# Values estimated by a neural network for materials that may not exist

Cs2NiF7 (C2/c)
functional: ML-r2SCAN+U
estimated bandgap volume deformation potential α_V: 0.7 eV

Tm4Zr3O12 (P-1)
functional: ML-r2SCAN+rVV10
remark: 4f levels left out
estimated bandgap volume deformation potential α_V: -0.7 eV

Li2AgNbS4 (Pmn21)
functional: ML-DFT-r2SCAN
estimated bandgap volume deformation potential α_V: 0.7 eV

Na6Cr2O7 (P-1)
functional: ML-DFT-r2SCAN
estimated bandgap volume deformation potential α_V: 0.1 eV

Sr3Fe4O9 (I4/mmm)
functional: ML-r2SCAN+U
estimated bandgap volume deformation potential α_V: 2.2 eV

BiAuO2 (P21/m)
functional: ML-DFT-r2SCAN
estimated bandgap volume deformation potential α_V: 1.8 eV

La2MgIrO6 (P21/c)
functional: ML-DFT-r2SCAN
estimated bandgap volume deformation potential α_V: 0.9 eV

V4Sn2O3F11 (P1)
functional: ML-r2SCAN+U
estimated bandgap volume deformation potential α_V: 0.5 eV

Sc2TeSIBr (P-1)
functional: ML-r2SCAN+rVV10
estimated bandgap volume deformation potential α_V: 1.7 eV

C5H5CuClN3O (C2/c)
functional: ML-r2SCAN+rVV10
estimated bandgap volume deformation potential α_V: 0.3 eV

Cs2Mn4VAs2Se7O8 (P2/c)
functional: ML-r2SCAN+U
estimated bandgap volume deformation potential α_V: 1.2 eV

SnSi3O8 (P3221)
functional: ML-DFT-r2SCAN
estimated bandgap volume deformation potential α_V: -1.1 eV

Fe10H8CoN6O4S2 (P-1)
functional: ML-r2SCAN+rVV10
estimated bandgap volume deformation potential α_V: 0.9 eV

ZnLi2SbO6 (P1)
functional: ML-r2SCAN+U
estimated bandgap volume deformation potential α_V: 0.9 eV

TiMn2ZnIn2Cu2O10 (P-31c)
functional: ML-r2SCAN+U
estimated bandgap volume deformation potential α_V: -0.1 eV

MnZr3(AsO4)4 (Pm)
functional: ML-r2SCAN+U
estimated bandgap volume deformation potential α_V: 1.6 eV

CaZnZr2N4 (Cmcm)
functional: ML-DFT-r2SCAN
estimated bandgap volume deformation potential α_V: 2.6 eV

K2Bi4S7 (P2/m)
functional: ML-r2SCAN+rVV10
estimated bandgap volume deformation potential α_V: 0.4 eV

MgHgS2 (Cm)
functional: ML-DFT-r2SCAN
estimated bandgap volume deformation potential α_V: -2.5 eV

BaCrAsO6 (P312)
functional: ML-r2SCAN+U
estimated bandgap volume deformation potential α_V: -0.3 eV

KZnBe3F9 (P-6c2)
functional: ML-DFT-r2SCAN
estimated bandgap volume deformation potential α_V: -1.3 eV

C26H16CuN4O4 (P-1)
functional: ML-r2SCAN+rVV10
estimated bandgap volume deformation potential α_V: 0.1 eV

C18H10MnN6Pd (P21/m)
functional: ML-r2SCAN+rVV10
estimated bandgap volume deformation potential α_V: 1.8 eV

Rb6Y3Tm3As2S15 (Cc)
functional: ML-DFT-r2SCAN
remark: 4f levels left out
estimated bandgap volume deformation potential α_V: 1.6 eV